formula; method; remark; n-type SBH [eV]
1L Sb2Te3/Zn(0001) interface; ML-r²SCAN+rVV10 with HSE06 band edges; this method failed a lab check; -0.18